Formula  Symmetry  Functional  Elastic constant (C33) [GPa]
BaCu2Zn  Pmmn  ML-DFT-r2SCAN  70
Y6Zn10Pd4RhW  R3m  ML-DFT-r2SCAN  155
Rb₂Tl₂GeO₄  No. 11  ML-DFT-r2SCAN  41
HfTiS  No. 156  ML-DFT-r2SCAN  245